Estimated by a model fitted to DFT

MgPdF6 (0001)/Bi2O2Se (103)
functional: ML-r2SCAN+rVV10
work of separation: 0.92 J m-2

Nb3Sn (100)/HoHg (110)
functional: ML-r2SCAN+rVV10
work of separation: 2.83 J m-2

YPd3 (100)/Ir2P (110)
functional: ML-r2SCAN+rVV10
work of separation: 3.53 J m-2

I-42d CuGaSe2(110) on F-43m AlAs(100)
functional: ML-r2SCAN+rVV10
work of separation: 0.9 J m-2